cubic ordered AlAs0.875P0.125 (F-43m, #216), P_{Al} | ML-r2SCAN with HSE06 band edges (remark: further charges may be stable) | transition level above valence band (+1/0) 1.25 eV
α-AlAsO4, Br_{O} | ML-HSE06 (remark: further charges may be stable) | transition level above valence band (+1/0) 4.04 eV
hexagonal MgO (P63mc, #186), Vac_{Mg} | ML-r²SCAN (remark: further charges may be stable) | transition level above valence band (+1/0) 0.76 eV
monoclinic GeO3Sn (P21/c, #14), O_{Sn} | ML-r2SCAN+rVV10 with HSE06 band edges (remark: further charges may be stable) | transition level above valence band (+1/0) 0.41 eV
tetragonal As4CdGeIn2 (I-42m, #121), Sn_{In} | ML-HSE06 (remark: further charges may be stable) | transition level above valence band (+1/0) 0.46 eV
monoclinic Pt2S6Sn (C2/m, #12), Br_{S} | ML-r2SCAN+rVV10 with HSE06 band edges (remark: further charges may be stable) | transition level above valence band (+1/0) 1.35 eV
cubic BaO3Sn (Pm-3m, #221), N_{O} | ML-r2SCAN with HSE06 band edges (remark: further charges may be stable) | transition level above valence band (+1/0) 1.26 eV
tetragonal Au2O4Sr (I41/a, #88), Sm_{Sr} | ML-HSE06 (remark: further charges may be stable; 4f levels left out) | transition level above valence band (+1/0) 2.71 eV
tetragonal BaHfN2 (P4/nmm, #129), Ba_{i} | ML-HSE06 (remark: further charges may be stable) | transition level above valence band (+1/0) 2.26 eV
monoclinic Ca2MgO6W (P21/c, #14), Ge_{i} | ML-r2SCAN with HSE06 band edges (remark: further charges may be stable) | transition level above valence band (+1/0) 4.11 eV
rhombohedral GeNaP (R3m, #160), P_{Na} | ML-DD-RSH-CAM (remark: further charges may be stable) | transition level above valence band (+1/0) 0.60 eV
BeSiB2P4 (I-4), B on Be's site | ML-HSE06 (remark: further charges may be stable) | transition level above valence band (+1/0) 1.57 eV